Compound	Theory	Remark	Schottky barrier to the conduction band [eV]
Fm-3m ThN(111) on Pnma LaGaO3(100)	ML-r2SCAN+rVV10 with HSE06 band edges	this method failed a lab check	1.35
Im-3m tantalum(110)/Fm-3m SnF3(110) Schottky contact	ML-r2SCAN+rVV10 with HSE06 band edges	this method failed a lab check	1.35
Fm-3m titanium nitride (100)/F-43m NbRuSb(110) Schottky contact	ML-r2SCAN+rVV10 with HSE06 band edges	this method failed a lab check	0.52
Pm-3m nickel monoaluminide (110)/P63/mmc molybdenum ditelluride (0001) Schottky contact	ML-r2SCAN+rVV10 with HSE06 band edges	this method failed a lab check	0.40
P-3m1 tantalum hemicarbide (0001)/Cmc21 Gd3GaO6(110) Schottky contact	ML-r2SCAN+rVV10 with HSE06 band edges	this method failed a lab check; 4f levels left out	1.59
Pm-3m TmAu(110)/Pnma calcium stannate (001) Schottky contact	ML-r2SCAN+rVV10 with HSE06 band edges	this method failed a lab check; 4f levels left out	0.18
Fm-3m aluminum(111)/Pnma BaCu2Se2(100) Schottky contact	ML-r2SCAN+rVV10 with HSE06 band edges	this method failed a lab check	0.91
Im-3m lithium(100)/P212121 barium germanate (001) Schottky contact	ML-r2SCAN+rVV10 with HSE06 band edges	this method failed a lab check	0.20
P63/mcm Zr5Al3C(0001)/R-3m Bi2Te2Se(0001) Schottky contact	ML-r2SCAN+rVV10 with HSE06 band edges	this method failed a lab check	-0.57
P63/mmc thallium(0001)/Fm-3m calcium sulfide (100) Schottky contact	ML-r2SCAN+rVV10 with HSE06 band edges	this method failed a lab check	1.05
I4/mcm Nb5Ge3(110)/F-43m silicon carbide (110) Schottky contact	ML-r2SCAN+rVV10 with HSE06 band edges	this method failed a lab check	0.60
P63/mmc AlTi4N3(0001)/R-3m thallium(I) oxide (0001) Schottky contact, coincidence cell 2	ML-r2SCAN+rVV10 with HSE06 band edges	this method failed a lab check	-0.23
P63/mmc zinc(0001)/I-42m Cu2CdGeTe4(001) Schottky contact	ML-r2SCAN+rVV10 with HSE06 band edges	this method failed a lab check	0.09
R-3m PtCoO2(0001)/Pna21 magnesium germanium nitride (010) Schottky contact	ML-r2SCAN+rVV10 with HSE06 band edges	this method failed a lab check	2.13
Pm-3m Ti3AlC(110)/Fm-3m lanthanum nitride (100) Schottky contact	ML-r2SCAN+rVV10 with HSE06 band edges	this method failed a lab check	-0.52
P63/mmc cobalt(0001)/I41/amd thorium tetrachloride (001) Schottky contact	ML-r2SCAN+rVV10 with HSE06 band edges	this method failed a lab check	1.19
I4/mmm Mn2Au(001)/Pnma La2TiO5(100) Schottky contact, coincidence cell 3	ML-r2SCAN+rVV10 with HSE06 band edges	this method failed a lab check	0.97
Fm-3m Au(110) on Cmcm InI(010)	ML-r2SCAN+rVV10 with HSE06 band edges	this method failed a lab check	0.83
Im-3m molybdenum(111)/P4/nmm strontium hydride chloride (001) Schottky contact	ML-r2SCAN+rVV10 with HSE06 band edges	this method failed a lab check	1.38
P63/mmc manganese antimonide (10-10)/Fm-3m lead selenide (100) Schottky contact	ML-r2SCAN+rVV10 with HSE06 band edges	this method failed a lab check	-0.02
Fd-3m LaRu2(110) on R-3m LaSb5O12(10-14)	ML-r2SCAN+rVV10 with HSE06 band edges	this method failed a lab check	0.92
C2/m cobalt monogermanide (001)/P-3m1 CaZn2P2(0001) Schottky contact	ML-r2SCAN+rVV10 with HSE06 band edges	this method failed a lab check	0.89
Pnma cobalt monoboride (210)/Pm-3m potassium calcium fluoride (100) Schottky contact	ML-r2SCAN+rVV10 with HSE06 band edges	this method failed a lab check	3.91
Pnma HfSi(110) on Fm-3m CaS(100), fit 2	ML-r2SCAN+rVV10 with HSE06 band edges	this method failed a lab check	0.96
C2/m Sr2Ru3O10(110)/C2/m aluminum niobate (110) Schottky contact	ML-r2SCAN+rVV10 with HSE06 band edges	this method failed a lab check	2.87
I4/mcm ditantalum silicide (101)/I-42d silver indium sulfide (101) Schottky contact	ML-r2SCAN+rVV10 with HSE06 band edges	this method failed a lab check	0.16
Im-3m Mo(100) on R-3m CuRhO2(01-12)	ML-r2SCAN+rVV10 with HSE06 band edges	this method failed a lab check	1.15
Fd-3m HfMo2(100)/P42/mcm silver hexafluorotantalate (001) Schottky contact	ML-r2SCAN+rVV10 with HSE06 band edges	this method failed a lab check	1.15
P63/mmc V2AlC(0001) on P63/mmc BaAgP(10-10)	ML-r2SCAN+rVV10 with HSE06 band edges	this method failed a lab check	0.71
Pm-3m ErMg(110)/Pbam calcium orthostannate (101) Schottky contact	ML-r2SCAN+rVV10 with HSE06 band edges	this method failed a lab check; 4f levels left out	0.25
Pm-3m nickel monoaluminide (110)/Ima2 Sr2In2O5(100) Schottky contact	ML-r2SCAN+rVV10 with HSE06 band edges	this method failed a lab check	0.67
Cmcm Y3Ge4(001)/Pnma yttrium chromite (001) Schottky contact	ML-r2SCAN+rVV10 with HSE06 band edges	this method failed a lab check	1.80